Estimated by a model fitted to DFT

ML-estimated r2SCAN+rVV10 predicts that BaSnO₃(110) [Pm-3m] on RuSe₂(100) [Pa-3] has a W_sep of 1.05 J/m². ML-estimated r2SCAN+rVV10 gives CuZn(110) in contact with LiF(110) (remark: this method failed a lab check: a work of adhesion's change between two substrates) a W_sep of 0.55 J/m². ML-estimated r2SCAN+rVV10 predicts that SrPd₂(111) [Fd-3m] on MnPd(001) [P4/mmm] has a W_sep of 2.22 J/m². ML-estimated r2SCAN+rVV10 predicts that CoSi₂(110) [Fm-3m] on K₂O(111) [Fm-3m] (remark: this method failed a lab check: work of separation) has a W_sep of 0.75 J/m². ML-estimated r2SCAN+rVV10 predicts that Er(0001) [P6₃/mmc] on CaMg₂N₂(0001) [P-3m1] (remark: this method failed a lab check: work of separation) has a W_sep of 1.8 J/m². ML-estimated r2SCAN+rVV10 predicts that Nb₃Au(111) [Pm-3n] on TiTc(100) [Pm-3m] has a W_sep of 5.42 J/m². ML-estimated r2SCAN+rVV10 gives Co(0001) on Ga2O3(0001) (corundum structure) (remark: this method failed a lab check: a work of adhesion's change between two substrates) a W_sep of 1.31 J/m². ML-estimated r2SCAN+rVV10 gives CdTe(110) [F-43m] on AgInS₂(110) [I-42d] a W_sep of 0.43 J/m². ML-estimated r2SCAN+rVV10 predicts that Ru₅Si₃(110) [Pbam] on NaInSe₂(01-12) [R-3m] (remark: this method failed a lab check: work of separation) has a W_sep of 1.47 J/m². ML-estimated r2SCAN+rVV10 predicts that Pna21 CdP2(110) on R-3m CdCN2(11-20) has a W_sep of 0.96 J/m². ML-estimated r2SCAN+rVV10 gives NiB(111) [Cmcm] on Sb₂Te₂Se(0001) [R-3m] (remark: this method failed a lab check: work of separation) a W_sep of 0.55 J/m². ML-estimated r2SCAN+rVV10 gives CaIr₂P₂(10-10) [P3₂21] on Na₂Se(110) [Fm-3m] a W_sep of 0.94 J/m². ML-estimated r2SCAN+rVV10 predicts that I4/mcm W5Si3(100) on Pnnm Pd2B(010) has a W_sep of 3.48 J/m². ML-estimated r2SCAN+rVV10 gives LaGa₂(0001) [P6/mmm] on InN(0001)A [P6₃mc] (remark: this method failed a lab check: work of separation) a W_sep of 2.77 J/m². ML-estimated r2SCAN+rVV10 predicts that Cd(0001) on MoO2(100) (tugarinovite structure) (remark: this method has passed no lab check, and failed one on pairs that react) has a W_sep of 0.74 J/m². ML-estimated r2SCAN+rVV10 predicts that Mn₂Au(001) [I4/mmm] on PdSi(111) [Pnma] has a W_sep of 3.22 J/m². ML-estimated r2SCAN+rVV10 predicts that NiGe(011) [Pnma] on NiTe₂(0001) [P-3m1] has a W_sep of 0.95 J/m². ML-estimated r2SCAN+rVV10 gives Bi₂Te₂Se(0001) [R-3m] on Ar(111) [Fm-3m] a W_sep of 0.15 J/m². ML-estimated r2SCAN+rVV10 gives LaGa₂(10-12) [P6/mmm] on NbN(10-10) [P-6m2] a W_sep of 1.87 J/m². ML-estimated r2SCAN+rVV10 predicts that VN(100) [Fm-3m] on Hf₂S(0001) [P6₃/mmc] has a W_sep of 3.92 J/m². ML-estimated r2SCAN+rVV10 gives Pt₂Si(101) [I4/mmm] on FeNi₃(100) [Pm-3m] a W_sep of 3.46 J/m². ML-estimated r2SCAN+rVV10 predicts that Ta₂C(0001) [P-3m1] on ThO₂(111) [Fm-3m] (remark: this method failed a lab check: work of separation) has a W_sep of 1.71 J/m². ML-estimated r2SCAN+rVV10 gives K(110) in contact with BaF₂(111) (remark: this method failed a lab check: a work of adhesion's change between two substrates) a W_sep of 0.3 J/m². ML-estimated r2SCAN+rVV10 predicts that P63/mmc Dy(10-11) on P42/mnm CoGa3(001) has a W_sep of 3.05 J/m². ML-estimated r2SCAN+rVV10 predicts that Pm-3n V3Sn(100) on I-42m Ag2BaGeS4(001) (remark: this method failed a lab check: work of separation) has a W_sep of 2.37 J/m². ML-estimated r2SCAN+rVV10 gives Y₅Ge₃(10-10) [P6₃/mcm] on Cs(110) [Im-3m] a W_sep of 0.69 J/m². ML-estimated r2SCAN+rVV10 gives Pt(111) [Fm-3m] on LuPd(100) [Pm-3m] a W_sep of 5.28 J/m². ML-estimated r2SCAN+rVV10 predicts that AgMg(110) on Ta-ended Ta2AlC(0001) (211 MAX structure) (remark: this method has passed no lab check, and failed one on pairs that react) has a W_sep of 3.22 J/m². ML-estimated r2SCAN+rVV10 gives Pt₃Ge(101) [I4/mcm] on Sr₂TiO₄(001) [I4/mmm] (remark: this method failed a lab check: work of separation) a W_sep of 1.21 J/m². ML-estimated r2SCAN+rVV10 gives Fm-3m Ag(110) on F-43m BeTe(100) (remark: this method failed a lab check: work of separation) a W_sep of 1.15 J/m². ML-estimated r2SCAN+rVV10 predicts that Ti₂N(110) [P4₂/mnm] on AcH₂(111) [Fm-3m] has a W_sep of 1.93 J/m². ML-estimated r2SCAN+rVV10 gives P4/nmm ThOS(001) on P63/mmc CuScO2(11-20) a W_sep of 0.74 J/m².